compound, symmetry, functional, predicted offset of the absorption onset above the band gap [eV]
tetragonal C9H20Br5P, I-4, ML-r2SCAN+rVV10 shifted to the HSE06 gap, 0.078
tetragonal Ba4HgAu2O8, I4/mmm, ML-r2SCAN shifted to the HSE06 gap, 0.995
cubic Ca4P2S, Fd-3m, ML-r2SCAN+rVV10 shifted to the HSE06 gap, 0.596
rhombohedral NbCrSbMoO11, R-3m, ML-r2SCAN+rVV10 shifted to the HSE06 gap, 0.252
K3VSe4, I-42m, ML-r2SCAN+rVV10 shifted to the HSE06 gap, 0.073
triclinic Na2NpBi3O9, P1, ML-r2SCAN shifted to the HSE06 gap, 0.217
FrCuAu2Se2, C2/m, ML-r2SCAN+rVV10 shifted to the HSE06 gap, 0.447
triclinic C10H9IN2O6, P-1, ML-r2SCAN+rVV10 shifted to the HSE06 gap, 0.065
orthorhombic CsAgNpS3, Cmcm, ML-r2SCAN+rVV10 shifted to the HSE06 gap, 0.255
YBi2O4Cl, Ama2, ML-r2SCAN shifted to the HSE06 gap, 0.637
monoclinic Rb3BiBr6, P21/c, ML-r2SCAN+rVV10 shifted to the HSE06 gap, 0.059
Ca2PdSnO6, P21/c, ML-r2SCAN+U shifted to the HSE06 gap, 0.249
trigonal Np(SO4)2Cl, P-3m1, ML-r2SCAN shifted to the HSE06 gap, 0.061
triclinic Fr2La4Hg7B6O20, P-1, ML-r2SCAN shifted to the HSE06 gap, 0.366
orthorhombic KZnAlAs2, Cmme, ML-r2SCAN+rVV10 shifted to the HSE06 gap, 0.463
triclinic AlZnSn3Sb5, P-1, ML-r2SCAN+rVV10 shifted to the HSE06 gap, 0.255
CaNi8Co3(PO4)8, P1, ML-r2SCAN+U shifted to the HSE06 gap, 0.242
trigonal LiPaV2O8, P-3m1, ML-r2SCAN shifted to the HSE06 gap, 0.182
monoclinic In6SiSe8O24F6, C2/m, ML-r2SCAN shifted to the HSE06 gap, 0.309
trigonal CsGdCr2O8, P-3m1, ML-r2SCAN shifted to the HSE06 gap, 0.130
orthorhombic C8H12FeAs2O4Te, Pmc21, ML-r2SCAN+rVV10 shifted to the HSE06 gap, 0.164
orthorhombic Rb2NaPbCl5, Cmc21, ML-r2SCAN+rVV10 shifted to the HSE06 gap, 0.175
orthorhombic Sr2LaAlTe5, Cmc21, ML-r2SCAN+rVV10 shifted to the HSE06 gap, 0.275
Li2Cr2SeS3, P3m1, ML-r2SCAN shifted to the HSE06 gap, 0.490
monoclinic Sc2NbF11, C2/m, ML-r2SCAN+rVV10 shifted to the HSE06 gap, 0.223
rhombohedral BaSnS2, R-3m, ML-r2SCAN+rVV10 shifted to the HSE06 gap, 0.257
triclinic C28H20Zn2, P-1, ML-r2SCAN+rVV10 shifted to the HSE06 gap, 0.072
cubic BaCaAgBi, F-43m, ML-r2SCAN shifted to the HSE06 gap + spin-orbit coupling, 0.164
orthorhombic SrZr2O5, Cmcm, ML-r2SCAN shifted to the HSE06 gap, 0.359
monoclinic MgFeNpO6, C2/m, ML-r2SCAN+U shifted to the HSE06 gap, 0.129
Ag2NpO2(VO4)2, C2/m, ML-r2SCAN shifted to the HSE06 gap, 0.069
tetragonal LaYF6, P42/m, ML-r2SCAN shifted to the HSE06 gap, 0.133